| Crystal | Space group | System | Method | Remark | Result |
|---|---|---|---|---|---|
| zinc nickel aluminum silicide (ZnNi$_2$AlSi$_5$) | C2/c, no. 15 | - | ML-r²SCAN | - | modulus of rigidity 63 GPa |
| rubidium niobium sulfide (Rb$_6$Nb$_4$S$_{25}$) | C2/c, no. 15 | - | ML-r2SCAN+rVV10 | - | estimated bandgap 1.8 eV |
| Li$_2$CaMg$_2$ZrN$_4$ | P$\bar{3}$m1, no. 164 | (01$\bar{1}$3) face | ML-r2SCAN+rVV10 | - | surface energy σ 1.3 J/m2 |
| Pt(001)/W$_2$C(111) stack | - | - | ML-r2SCAN+rVV10 | this method failed a lab check | interfacial work of separation 4.6 J/m2 |
| Fe2MoO6 | Pnnm | - | ML-r2SCAN+U | - | formation energy -1.7 eV atom⁻¹ |
| Re$_3$Pt electrode on a-HfO$_2$ | - | - | ML-r²SCAN | a learned potential made the glass; this method failed a lab check | effective gate work function φ$_m$,eff 4.3 eV |
| P42/mnm CrO2(100) on P-3m1 CaMg2Sb2(0001) | - | - | ML-r2SCAN+rVV10 with HSE06 band edges | this method failed a lab check | φ$_{Bn}$ 1.4 eV |
| ScSe(100)/Ba$_2$In$_2$O$_5$(100) Schottky contact | - | - | ML-r2SCAN+rVV10 with HSE06 band edges | this method failed a lab check | φ$_{Bn}$ 0.1 eV |